Surrogate-model predictions

| formula | symmetry | system | functional | remark | result |
|---|---|---|---|---|---|
| hexagonal La2O3 | - | nearest-neighbor S_{O}–Te_{O} pair | ML-predicted HSE | shallow levels aren't counted | ε(4+/2+) − Ev 1.75 eV |
| WSe2 | P6_3/mmc, no. 194 | interstitial Fe diffusion, bulk 2H, q = 0 | ML-HSE | - | migration barrier 1.02 eV |
| rutile SnO2 | - | nearest-neighbor Mg_{Sn}–Se_{O} pair | ML-HSE | - | pair binding energy for Mg_{Sn}⁰ + Se_{O}⁴⁺ -> (Mg_{Sn}–Se_{O})⁴⁺ (positive if bound) 4.45 eV |
| diamond-cubic Ge | Fd-3m, no. 227 | nearest-neighbor Ga_{Ge}–O_{i} pair | estimated HSE | - | pair binding energy for Ga_{Ge}⁻ + O_{i}⁰ -> (Ga_{Ge}–O_{i})⁻ (positive if bound) 0.12 eV |
| rhombohedral LaAlO3 | R-3c | In on La's site next to Si on Al's site | estimated HSE | shallow levels aren't counted | Ec − ε(2+/+) 5.31 eV |
| Si2N2O | Cmc21 | C on Si's site next to Sb on Si's site | ML-predicted HSE | shallow levels aren't counted | ε(+/−) − Ev 3.69 eV |
| beta-Si3N4 | P63/m | Ga on N's site next to Ge on Si's site | surrogate HSE | shallow levels aren't counted | ε(0/−) − Ev 3.68 eV |
| zinc-blende SiC | - | nearest-neighbor Al_{C}–Be_{Si} pair | ML-predicted HSE | - | pair binding energy for Al_{C}⁺ + Be_{Si}⁰ -> (Al_{C}–Be_{Si})⁺ (positive if bound) 3.12 eV |
| monoclinic HfO2 | - | nearest-neighbor Se_{O}–Sr_{Hf} pair | surrogate HSE | shallow levels aren't counted | ε(2+/0) − Ev 1.87 eV |
| cubic AlAs | - | nearest-neighbor Mn_{i}–O_{i} pair | estimated HSE | shallow levels aren't counted | ε(2+/+) − Ev 0.44 eV |
| cubic GaAs | - | nearest-neighbor Zr_{Ga}–Cu_{i} pair | ML-HSE | - | pair binding energy for Zr_{Ga}⁺ + Cu_{i}⁺ -> (Zr_{Ga}–Cu_{i})²⁺ (positive if bound) -0.12 eV |
| tetragonal SrTiO3 | I4/mcm, no. 140 | nearest-neighbor C_{Ti}–Co_{i} pair | ML-estimated HSE | shallow levels aren't counted | ε(+/0) − Ev 3.18 eV |
| alpha-quartz SiO2 | P3221 | Lu on Si's site next to interstitial O | surrogate HSE | shallow levels aren't counted | ε(+/0) − Ev 1.39 eV |
| w-AlN | - | nearest-neighbor As_{N}–Be_{Al} pair | ML-estimated HSE | shallow levels aren't counted | ε(2+/+) − Ev 0.98 eV |
| theta-Al2O3 | - | nearest-neighbor Se_{O}–Cr_{i} pair | ML-HSE | - | pair binding energy for n-type limit, EF = Ec (positive if bound) 0.64 eV |
| Si | Fd-3m, no. 227 | V_{Si}-mediated H_{Si} diffusion, diamond-cubic, q = 0 | ML-predicted r²SCAN | - | migration barrier 1.5 eV |
| ZnTe | F-43m, no. 216 | interstitial Hf diffusion, zinc-blende, q = +3 | ML-r²SCAN | - | migration barrier 1.66 eV |
| rutile GeO2 | P4_2/mnm, no. 136 | nearest-neighbor Cl_{O}–Fe_{i} pair | ML-predicted HSE | - | pair binding energy for Cl_{O}⁺ + Fe_{i}²⁺ -> (Cl_{O}–Fe_{i})³⁺ (positive if bound) -0.73 eV |
| monoclinic Ga2O3 | - | nearest-neighbor Be_{i}–O_{i} pair | ML-HSE | - | pair binding energy for neutral defects (positive if bound) 4.4 eV |
| bixbyite In2O3 | Ia-3, no. 206 | nearest-neighbor Mo_{In}–V_{O} pair | estimated HSE | shallow levels aren't counted | ε(4+/3+) − Ev 1.62 eV |
| CuAu-I ordered InGaAs2 | P-4m2, no. 115 | nearest-neighbor Nb_{Ga}–Sn_{Ga} pair, ordered alloy | ML-predicted HSE | shallow levels aren't counted | ε(3+/+) − Ev 0.07 eV |
| InGaZnO4 | P2/m | Ge on Ga's site next to interstitial Co, an ordered alloy | ML-estimated HSE | shallow levels aren't counted | ε(3+/2+) − Ev 1.45 eV |
| wurtzite GaN | P63mc | Sr on Ga's site next to interstitial F | ML-estimated HSE | shallow levels aren't counted | ε(0/−) − Ev 1.05 eV |
| monoclinic ZrO2 | P21/c | Cd on Zr's site next to Y on Zr's site | estimated HSE | shallow levels aren't counted | Ec − ε(0/−) 4.37 eV |
| ZrN | Fm-3m, no. 225 | V_{N}-mediated Cd_{N} diffusion, rock-salt | ML-predicted r²SCAN | - | migration barrier 3.69 eV |
| Rh | Fm-3m | Nb migration by the vacancy mechanism, fcc, on Rh's site, paired with a vacancy of Rh | ML-estimated r²SCAN | - | migration barrier 1.78 eV |
| HfZrO4 | Pc, no. 7 | nearest-neighbor Mg_{Hf}–Mg_{Zr} pair, ordered alloy | ML-predicted HSE | - | pair binding energy for EF = Ev + Eg/2 (positive if bound) -0.52 eV |
| C | Fd-3m | Be on C's site next to Se on C's site | ML-estimated HSE | shallow levels aren't counted | ε(0/−) − Ev 4.44 eV |
| zinc-blende InP | - | nearest-neighbor Al_{In}–N_{P} pair | ML-predicted HSE | - | pair binding energy for EF = Ev + Eg/2 (positive if bound) 0 eV |
| BN | F-43m, no. 216 | nearest-neighbor I_{N}–S_{N} pair | ML-HSE | - | pair binding energy for I_{N}⁰ + S_{N}⁺ -> (I_{N}–S_{N})⁺ (positive if bound) 0.08 eV |
| rutile TiO2 | P4_2/mnm, no. 136 | nearest-neighbor Na_{Ti}–Co_{i} pair | ML-HSE | shallow levels aren't counted | ε(−/2−) − Ev 2.54 eV |
| zinc-blende SiGe | F-43m, no. 216 | nearest-neighbor Sb_{Ge}–F_{i} pair, ordered alloy | ML-HSE | - | pair binding energy for n-type limit, EF = Ec (positive if bound) 0.45 eV |